Output of a DFT surrogate for materials that may not exist (not calculations)

crystal & space group & case & method & remark & result \\
\hline
TiIr3 & Imm2 & - & ML-DFT-r2SCAN & - & estimated Eg 0.00 eV \\
Pd(111) on NbO(110) (niobium monoxide structure) & - & - & ML-r2SCAN+rVV10 & this method failed a lab check & separation work 3.63 J/m² \\
copper containing dissolved iron at 650 kelvin & - & - & ML-DFT-r2SCAN & - & free energy change per solute atom on segregation from the bulk to grain boundaries -0.14 eV \\
Na16Ta2ON8 & R-3, rhombohedral & - & ML-DFT-HSE06 & - & high-frequency dielectric constant ε∞ 3.69 \\
(010)-oriented Pt2Ag13 surface & P-1, triclinic & - & ML-DFT-r2SCAN & - & work function Φ 4.41 eV \\
Sc3AlC2OF2 & P6_3mc, hexagonal & - & ML-DFT-HSE06 & - & high-frequency dielectric constant ε∞ 6.03 \\
TiCu4Ni2W & P4/m, tetragonal & - & ML-DFT-r2SCAN & - & modulus of elasticity in shear 70 GPa \\
V4Mo3O19 & P2_1/m, monoclinic & v_O defect & ML-r2SCAN with HSE06 band edges & further charges may be stable & E(0/−) - E_VBM 2.36 eV \\